Within ML-r2SCAN+U and HSE06, ZrPdF₆ (space group R3̄, #148) is found to have a static dielectric constant of 6.1.
PtPd₇Al₈La₈ (space group R3m, #160) was studied in ML-r2SCAN+rVV10, where its formation energy equals -0.8 eV/atom.
Within ML-r2SCAN with hybrid band edges, the amorphous Ga₀.₈Si₀.₂O₁.₆/Si heterojunction (remark: a learned potential made the glass; this method failed a lab check) is found to have an electron barrier of -0.1 eV.
Within ML-r2SCAN with HSE06 band edges, ScPd₃/AlGaN₂(0001) (remark: this method failed a lab check) is found to have an electron barrier of 2.2 eV.
Within ML-r2SCAN+rVV10, a-Hf₂₇.₇Al₁₂.₅O₃₁.₁N₂₈.₇ (remark: a learned potential made the glass) is found to have a formation energy of -2.6 eV/atom.
Within ML-r2SCAN+rVV10, a neutral Se vacancy in Cs3CdSe3 (space group C2/m) (Se-rich) is found to have a formation energy of 1.1 eV.
Zr on Sc's site in Sc2O3 (space group C2/m) (in the growth that favours it most) was studied in ML-r2SCAN with HSE06 band edges (remark: further charges may be stable), where its formation energy with Fermi level in mid gap equals -1.4 eV.
Within ML-r2SCAN+rVV10, monolayer SnS on Ti3C2Cl2 is found to have a unrelaxed work of separation of 0.3 J/m².